Estimated by a model fitted to DFT

compound & space group & case & method & result \\
\hline
ZrO2 & - & Ta_Zr-V_Zr pair, q = -3, tetragonal & surrogate r2SCAN & migration enthalpy 3.42 eV \\
In2O3 & - & Co_i^+1, bixbyite & estimated r2SCAN & migration enthalpy 0.91 eV \\
HfO2 & - & Hf-site Y with an adjacent Hf vacancy, q = -5, monoclinic & surrogate r2SCAN & migration energy 2.72 eV \\
Si & - & In in interstitial configuration in the 0 charge state, diamond-cubic & estimated r2SCAN & migration barrier 1.18 eV \\
rhombohedral LiTaO3 & - & N interstitial [+1] & surrogate HSE06 & diffusion barrier 1.79 eV \\
TiN & Fm-3m & Ca hopping via vacancies, rock-salt, on Ti's site, paired with a vacancy of Ti & surrogate r2SCAN & long-range migration barrier 3.73 eV \\
BAs & - & Cr in interstitial configuration with charge +3, zinc-blende & surrogate r2SCAN & migration barrier 2.48 eV \\
wurtzite AlN & - & Cd on interstitial sites in the +2 charge state & ML-HSE06 & migration barrier 0.93 eV \\